Estimated by a model fitted to DFT

[ML-r2SCAN] SiC, Cd_C bound to a nearest-neighbour C vacancy [-2], 3C: migration barrier = 5.12 eV
[ML-HSE06] Ge (space group Fd-3m), P_Ge with a neighbouring V_Ge, q = 0, diamond-cubic: migration barrier = 1.33 eV
[estimated r2SCAN] CdTe (space group F-43m), diffusing Cr interstitials [+1], zinc-blende: activation energy for migration = 0.45 eV
[surrogate r2SCAN] fluorite CaF2, Nb substituting Ca and migrating via a Ca vacancy with charge -2: migration barrier = 2.29 eV